ML-r2SCAN with HSE06 band edges predicts that Ge(111) contacted by VN (remark: this method failed a lab check) has an E_c − E_F at the interface of 0.7 eV.
ML-r2SCAN with HSE06 band edges predicts that SiGe(100) contacted by TaB (remark: this method failed a lab check) has an E_c − E_F at the interface of 0.7 eV.
ML-r2SCAN with HSE06 band edges gives β-Ga₂O₃(001) contacted by CuGa₂ (remark: this method failed a lab check) an E_c − E_F at the interface of 0.8 eV.
ML-r2SCAN with HSE06 band edges predicts that Si(110) contacted by AuCu (remark: this method failed a lab check) has an E_c − E_F at the interface of 0.7 eV.
ML-r2SCAN with HSE06 band edges gives Si(111) contacted by FeGe, with Ir segregation (remark: this method failed a lab check) an E_c − E_F at the interface of 0.5 eV.
ML-r2SCAN with HSE06 band edges gives β-Ga₂O₃(010) contacted by Os (remark: this method failed a lab check) an E_c − E_F at the interface of 0.9 eV.
ML-r2SCAN with HSE06 band edges gives β-Ga₂O₃(001) contacted by HfW₂ (remark: this method failed a lab check) an E_c − E_F at the interface of 0.0 eV.
ML-r2SCAN with HSE06 band edges gives Ta5Si3 on β-Ga2O3(001) (remark: this method failed a lab check) an E_c − E_F at the interface of 0.3 eV.
ML-r2SCAN with HSE06 band edges predicts that AlGaN₂(0001̄) contacted by Ti₃Pd₅ (remark: this method failed a lab check) has an E_c − E_F at the interface of 1.8 eV.
ML-r2SCAN with HSE06 band edges predicts that SiGe(100) contacted by ZrRu₂ (remark: this method failed a lab check) has an E_c − E_F at the interface of 0.5 eV.
ML-r2SCAN with HSE06 band edges predicts that Cd₂SeTe(001) contacted by Hf₅Si₃ (remark: this method failed a lab check) has an E_c − E_F at the interface of -0.1 eV.
ML-r2SCAN with HSE06 band edges predicts that GaN(101̄0) contacted by HfB₂ (remark: this method failed a lab check) has an E_c − E_F at the interface of 0.8 eV.
ML-r2SCAN with HSE06 band edges predicts that ZnO(0001) contacted by Ca₅Si₃ (remark: this method failed a lab check) has an E_c − E_F at the interface of -0.5 eV.
ML-r2SCAN with HSE06 band edges gives ZnO(101̄0) contacted by PdCu₃ (remark: this method failed a lab check) an E_c − E_F at the interface of 0.4 eV.
ML-r2SCAN with HSE06 band edges predicts that Si(100) contacted by Ta₃Au, with Au segregation (remark: this method failed a lab check) has an E_c − E_F at the interface of 0.5 eV.
ML-r2SCAN with HSE06 band edges gives InAlAs₂(001) contacted by MgIn (remark: this method failed a lab check) an E_c − E_F at the interface of 0.4 eV.